Estimates, from a fitted model

# ML-estimated lattice constant a [Å]; ML-estimated Debye temperature [kelvin]
MgSnO3 [R-3] 5.27 559
Pr2Ge2O7 [Fd-3m, No. 227] 10.0 562
ZrV2Te7 [Pa-3, No. 205] 7.7 171
Lu3AlN [Pm-3m, No. 221] 4.60 329
Yb4HoCr3O12 [Im-3] 7.5 474
Fe1.08S0.37Se0.63 [P4/nmm, No. 129] 3.86 225
TbBi2Au3 [P-3m1, No. 164] 5.02 135
Zn0.81Mn0.19In2Se4 [I-42m, No. 121] 5.84 204
GaCuSe0.3S1.7 [I-42d, No. 122] 5.42 332
LiCo0.3Mn1.7O4 [Fd-3m, No. 227] 8.7 531
La3NiAlS7 [P63] 10.1 289
HfSnSe [P4/nmm, No. 129] 3.85 301
Zr0.84V0.16Te [P63/mmc, No. 194] 5.28 278
K5Fe3F14 [P4/mnc, No. 128] 5.55 342
Rb4I2O [I4/mmm, No. 139] 5.55 128
K2PtSi2 [P-3m1, No. 164] 6.7 237